yeah CoGe10 has an ML-estimated electrical resistivity of 132 μΩ·cm